Estimates, from a fitted model

Actually the ML-estimated bulk modulus K of monoclinic barium aluminum oxide (BaAl₄O₇) (C2/c, No. 15) is 100 GPa.